Estimates from a network trained on simulations (not first-principles results)

GaN(110) (F-43m) covered by WSe2(0001) (P63/mmc), fit 2 by ML-r²SCAN+rVV10 with HSE06 band edges => valence-band edge of WSe2 above that of GaN 1.30 eV